As2BaCu6 [P4/mmm] by ML-r²SCAN → heat of formation -0.30 eV/atom
AgS4TaZn2 [P1] by ML-HSE → heat of formation -0.72 eV/atom
BaMg3O12Si4 [C2] by ML-r²SCAN → heat of formation -3.10 eV/atom
Lu2PdO5 [Pnma] by ML-r²SCAN → heat of formation -2.61 eV/atom
ZrTa3C2N2 [Pm] by ML-r²SCAN → heat of formation -1.12 eV/atom
U3O8 [P4332] by ML-r2SCAN+U → heat of formation -3.39 eV/atom
Bi2F4Te [Cm] by ML-r²SCAN → heat of formation -1.95 eV/atom
Ge7O16Zr [I-4m2] by ML-r²SCAN → heat of formation -1.96 eV/atom
Cl3CsCu [P2] by ML-r2SCAN+rVV10 → heat of formation -1.45 eV/atom
As2Ga4Hf2MgSb6Zn [P3] by ML-r2SCAN+rVV10 → heat of formation -0.33 eV/atom
In12Sn3Bi [P4/mmm] by ML-r²SCAN → heat of formation 0.07 eV/atom
Hf2Se2Ti [R-3] by ML-GGA-PBEsol → heat of formation -0.95 eV/atom